Approximate values from a learned model for known or invented materials (not first-principles results)

formula, space group, system, theory, remark, result
Co1 Ge1 La2 O6, "P2_1/c, #14", -, "ML-r2SCAN+U, with HSE06's ε∞", -, static relative permittivity 21.7
fcc Nb(111) surface, -, -, ML-RPBE, -, RPBE adsorption energy of H -0.77 eV
SnRh2S4, Pnma, -, ML-r2SCAN, -, predicted energy band gap 0.35 eV
Bi2 Cs11 Hg3 Na4 Sb5, "I4/mmm, #139", -, ML-r2SCAN+rVV10, -, electron effective mass 0.40 m_e
a-SiO2/a-HfO2 interface with Ce–Y oxide interlayer (cation ratio 50:50), -, -, ML-r2SCAN, a learned potential made the glass; this method failed a lab check; the HfO2 is largely crystalline, ΔVth -0.450 V
Bi1 Ga1 O3, "R3c, #161", "point defect N_O, growth conditions most conducive to defect formation", ML-r2SCAN with HSE06 band edges, further charges may be stable, energy of defect formation with the Fermi level at the gap centre 2.77 eV
Be2 K2 O11 Rb4 Te1 Zr2, "P2, #3", point defect Mg_Rb, ML-HSE06, further charges may be stable, (0/+) defect level above the top of the valence band 2.96 eV
Mg4Al6C11, Pnnm, -, ML-r2SCAN, -, formation energy -0.02 eV atom⁻¹
CoGeTe3, C2/m, -, ML-r2SCAN+rVV10, -, formation energy -0.05 eV atom⁻¹
MgSe(100)/KZnF3(110) interface, -, -, ML-r2SCAN+rVV10, this method failed a lab check, interface separation energy 0.78 J m⁻²
O16 Sr7, "C2/m, #12", -, ML-r2SCAN, -, predicted energy band gap 2.87 eV
Na8 P4 Ti1, "Fd-3m, #227", -, ML-r2SCAN, -, ε∞ (r2SCAN) 5.49
Hg1 O7 Pb2 Si2, "P-1, #2", -, ML-HSE06, -, static relative permittivity 13.7
Ir(111)/SrF2(110) interface, -, -, ML-r2SCAN+rVV10 with HSE06 band edges, -, n-SBH 4.78 eV
junction between β-Al0.5In0.25Ga1.25O3 and β-(Sc0.75Ga0.25)2O3 on β-Ga2O3(010), -, -, an ML model of a dielectric-dependent hybrid + SOC, this method failed a lab check, conduction band offset of β-Sc1.5Ga0.5O3 with respect to β-Al0.5In0.25Ga1.25O3 1.35 eV
Ba2Mg35Cd3Te40, F-43m, "Mg migration by the vacancy mechanism, charge: 2, path: the easiest", ML-r2SCAN on a learned potential's paths, -, diffusion energy barrier 0.93 eV
Cs1 Cu1 Mo1 S4, "I-4, #82", -, ML-r2SCAN, -, predicted energy band gap 1.33 eV
junction between AlGaSb (Al content 62.5%) and In0.875Al0.125As0.75Sb0.25 on GaAs0.5Sb0.5(001), -, -, ML-HSE06 + SOC, this method failed a lab check, valence band offset of Al0.625Ga0.375Sb with respect to In0.875Al0.125As0.75Sb0.25 0.23 eV
amorphous Si68Li20Al12 oxide, -, -, ML-r2SCAN+rVV10, a learned potential made the glass, mass per unit volume 2.31 g/cc
C12H17N3O7, "P-1, #2", -, ML-r2SCAN+rVV10, -, formation energy -0.44 eV atom⁻¹
Zn3Rh/amorphous HfO2 gate stack, -, -, ML-r2SCAN, a learned potential made the glass, unrelaxed work of adhesion 1.14 J m⁻²
SnGeO4, I41/a, Nb on Ge's site, ML-HSE06, further charges may be stable, (0/+) defect level above the top of the valence band 3.24 eV
Ba4 Pd1 Pt1, "P2_1/m, #11", -, ML-r2SCAN, -, formation energy -0.54 eV atom⁻¹
S4 Si1 Zn2, "I-42m, #121", -, ML-r2SCAN, -, "average lattice thermal conductivity κL at 300 K without isotope scattering (Boltzmann transport equation, r2SCAN) 13.1 W/(m·K)"